ML-r2SCAN+rVV10 predicts that SnSi3S4 (Pm) has a phonon band center of 239 1/cm.

ML-DFT (r2SCAN) predicts that SrTi4P2AuO9 (C2/m) has a Young modulus of 122 GPa.

ML-r2SCAN shifted to the HSE06 gap gives AgPtAtO₆ (P312) a real part of the refractive index for E ∥ c at 589 nm of 2.74.

ML-DFT (r2SCAN) gives Sc₄SbAl₃ (P4/mmm) a product of resistivity and mean free path of 22.0 ×10⁻¹⁶ Ω m².

ML-r2SCAN+rVV10 gives BaSrIrGa (R3m) a width of the hyperbolic region of 0.000 eV.

ML-DFT (r2SCAN) gives Zr₂CoIr₂CuGa₂ (P-4m2) an E_form (SOC) of -0.61 eV/atom.

ML-r2SCAN+U predicts that Mg₃Ni₃MnO₈ (C2/m) has a maximum magnetic moment on an individual atom of 2.55 μ_B.

ML-r2SCAN with HSE06's shift predicts that amorphous Si89Hf11 oxynitride with 19% N (remark: a learned potential made the glass; this method failed a lab check) has a refractive index at 633 nm of 1.640.